Machine-learning estimates for materials that may not exist (not first-principles results)

When a (100)-oriented surface of cubic diamond (C) is calculated with ML-r2SCAN, the ionization potential (IP) is 6.07 eV.

When LaNi2GeP in P31m is calculated with ML-r2SCAN, the ħω_p is 4.19 eV.

We ran ML-r2SCAN on In3Co4Ru3 in P3m1 and found that its ħω_p is 3.49 eV.

When a neutral vacancy on the oxygen sublattice in Cs2V4O9 in I-42d (O-rich) is calculated with ML-r2SCAN, the E_f is 4.68 eV.

We ran an ML model of a learned potential on amorphous Sb15As16S69 and found that its density is 3.21 g/cm^3.

When indium on the tin site in Cu2ZnSnS4 in Pmn2_1 (in the growth that favours it most) is calculated with ML-r²SCAN with HSE06 band edges (remark: further charges may be stable), the defect formation energy E^f for a mid-gap Fermi level is 0.33 eV.

We ran ML-r2SCAN on ordered Ge1.5Sn1.5Ga in Cmcm and found that its ħω_p is 3.60 eV.

When ordered RhIn0.75Ga0.25 in P4/mmm is calculated with ML-r2SCAN, the ħω_p is 4.71 eV.